tetragonal O4SbSc in P-42_1m by ML-r2SCAN+rVV10 → predicted band gap 2.75 eV
P4/mmm FePt (001) on a P6_3/mmc BN (0001) substrate by ML-r2SCAN+rVV10 (remark: this method failed a lab check) → work of separation 0.54 J/m²
orthorhombic K2Te3Th in Pnma by ML-r2SCAN+rVV10 → predicted band gap 1.87 eV
tetragonal Ga2GeHgP4 in I-4, (101)-oriented surface by ML-r²SCAN → surface energy 0.79 J/m2
monoclinic BaBr2H6N2 in C2/m by ML-r2SCAN+rVV10 → mean electron effective mass 0.40 m_e
amorphous As60Al12Se28 by ML-r2SCAN+rVV10 (remark: a learned potential made the glass) → Young's modulus 28.6 GPa
monoclinic AlCdKTe3 in C2/c by ML-r²SCAN → mean electron effective mass 0.34 m_e
amorphous Al82Na18 oxide by ML-r2SCAN+rVV10 (remark: a learned potential made the glass) → Young's modulus 122 GPa
a-Co12Si84Zr4 (mass density 2.488 g cm⁻³) by ML-r2SCAN+rVV10 (remark: a learned potential made the glass) → Young's modulus 131 GPa
Aem2 Ta3S2(010) on I4/mcm Hf2Si(101) by ML-r2SCAN+rVV10 (remark: this method failed a lab check) → work of separation 1.55 J/m²
GaAs/Al0.625Ga0.375As0.0625P0.9375 heterojunction, strained to GaAs (001) by ML-HSE06 with spin–orbit coupling (remark: this method failed a lab check) → electron barrier from the first layer into the second -0.13 eV
monoclinic CuHf4O32Sr23 in Cm by ML-HSE06 → predicted band gap 3.34 eV